ML estimates for possibly hypothetical materials (not simulated directly):

1. Rb2HfI6 (Fm-3m): ML-G0W0 with spin-orbit coupling predicted band gap 3.69 eV